Estimates for ideal, clean interfaces

## I-42m Cu2CdSnTe4(101) on C2/c BiO2(100)
surrogate r2SCAN+rVV10 results
work of separation: 0.45 J/m²

## ZnF₂(100) (P4₂/mnm) grown on BaHCl(001) (P4/nmm)
surrogate r2SCAN+rVV10 results
work of separation: 0.43 J/m²

## I41md TaP(101) on Fm-3m Rh(111)
surrogate r2SCAN+rVV10 results
work of separation: 4.69 J/m²

## Sb₂Te(0001) (P-3m1) grown on V₃Si(111) (Pm-3n)
surrogate r2SCAN+rVV10 results
work of separation: 2.71 J/m²

## LuIr₂(111) (Fd-3m) grown on TiGe₂(010) (Fddd)
surrogate r2SCAN+rVV10 results
work of separation: 3.87 J/m²

## GaN(110) (F-43m) grown on CaBr₂(110) (Pnnm)
surrogate r2SCAN+rVV10 results
work of separation: 0.42 J/m²

## Pm-3m LiTl(111) on P-3m1 SiTe2(0001)
surrogate r2SCAN+rVV10 results
work of separation: 1.12 J/m²

## Pt₂B(0001) (P6₃/mmc) grown on Al(100) (Fm-3m)
surrogate r2SCAN+rVV10 results
work of separation: 3.51 J/m²